Surrogate-model predictions

compound, theory, remark, ideal work of separation [J/m2]
Lu(101̄1) grown on CaSO₄(001), ML-r2SCAN+rVV10, this method failed a lab check: work of separation, 0.94
Co₂FeAl(111) grown on ZrTe₅(010), ML-r2SCAN+rVV10, -, 1.79
Pd₂Ge(101̄0) grown on Pt₂Si₃(0001), ML-r2SCAN+rVV10, -, 2.79
P63/mmc Ti2AlC(0001) on I4/mcm Cr5B3(101), ML-r2SCAN+rVV10, -, 5.23
BeS(110) grown on RbTmO₂(101̄4), ML-r2SCAN+rVV10, -, 0.67
TiSi₂(010) [Fddd] grown on tetragonal PbTiO₃(100), ML-r2SCAN+rVV10, this method failed a lab check: work of separation, 1.42
La(111) on Ti2N(110) (anti-rutile structure), ML-r2SCAN+rVV10, "this method has passed no lab check, and failed one on pairs that react", 2.51
Pr₂O₂Te(103) grown on CdAs₂(100), ML-r2SCAN+rVV10, -, 0.7
Ba₂ZnAs₂(110) grown on CaMg₂Sb₂(0001), ML-r2SCAN+rVV10, -, 0.78
P42/mnm MoO2(001) on Fm-3m Rb2Se(111), ML-r2SCAN+rVV10, this method failed a lab check: work of separation, 0.62
Nb(110) grown on Y₂GeO₅(201̄), ML-r2SCAN+rVV10, this method failed a lab check: work of separation, 2.19
Ru₅Si₃(110) grown on Au(110), ML-r2SCAN+rVV10, -, 3.47